Estimated by a model fitted to DFT

With surrogate HSE06, we obtain for a Fe_i interstitial beside a F interstitial in diamond cubic Si a binding energy associated with F_i(+1) + Fe_i(0) → F_i–Fe_i(+1) of 0.45 eV. Calculations on a nearest-neighbor pair of Y in place of one Mg atom and Y in place of one Mg atom in MgO [Fm-3m] with ML-HSE06 (remark: shallow levels aren't counted) yield a charge transition level (0/-1) below the conduction band minimum of 0.13 eV. Calculations on Ga on Te's site next to Si on Zn's site in ZnTe [F-43m] with estimated HSE06 yield a complex binding energy for total charge +1 of 1.36 eV. Calculations on Zr substituting for Al next to an interstitial Cu atom in α-Al2O3 [R-3c] with estimated HSE06 yield a binding energy, neutral complex from neutral partners of 2.14 eV. Calculations on an extra, interstitial Cl atom next to an extra, interstitial F atom in BN [F-43m] with ML-predicted HSE06 yield a fixed-charge binding energy (q = -1) of 1.14 eV. Calculations on Cl at a C site paired with interstitial N in 3C-SiC with ML-HSE06 (remark: shallow levels aren't counted) yield a (+2/+1) level measured from the valence band maximum of 1.74 eV. With ML-DFT-HSE06, we obtain for Cl substituting for Se adjacent to a vanadium interstitial in 2H-WSe2 [#194] (remark: shallow levels aren't counted) a transition level ε(+/0) measured down from the CBM of 0.49 eV. Calculations on interstitially diffusing Pt carrying total charge 0 in GaP (zinc-blende) with ML-estimated HSE06 yield an activation energy for migration of 0.69 eV. With estimated HSE06, we obtain for the F_O-Na_La pair in hexagonal La2O3 (remark: shallow levels aren't counted) a transition level above valence band (-1/-3) of 5.21 eV. Calculations on C substituting for S paired with substitutional Si on the Mo sublattice in molybdenite (MoS2) [P63/mmc] with surrogate HSE06 yield a neutral complex dissociation energy of 0.81 eV. Calculations on Sr on the Ge sublattice as a nearest neighbour of one Cu atom in an interstitial position in quartz-type GeO2 with estimated HSE06 yield a binding energy associated with Sr_Ge(0) + Cu_i(+2) → Sr_Ge–Cu_i(+2) of 1.3 eV. Calculations on an interstitial H atom next to Be occupying one Si site in β-Si3N4 with surrogate HSE06 (remark: shallow levels aren't counted) yield a ε(0/-1) above the valence band maximum of 0.49 eV. Calculations on the nearest-neighbour pair of one K atom in place of a host Ti atom and an extra N atom between lattice sites in rutile TiO2 [P42/mnm] with ML-estimated HSE06 yield a binding energy of the complex formed via K_Ti(-3) + N_i(0) → K_Ti–N_i(-3) of 0.24 eV. With surrogate HSE06, we obtain for a nearest-neighbor pair of P at an O site and Mn on the La site in rhombohedral perovskite LaAlO3 (remark: shallow levels aren't counted) a transition level above valence band (-2/-3) of 5.05 eV. With ML-HSE06, we obtain for As on O's site next to a vacancy of O in wurtzite ZnO [P63mc] (remark: shallow levels aren't counted) a E(+1/-1) − E_VBM of 2.07 eV. With ML-estimated r2SCAN, we obtain for Nb_C bound to a nearest-neighbour C vacancy in TaC [Fm-3m] (rock-salt) an energy barrier for diffusion (excluding formation) of 4.23 eV.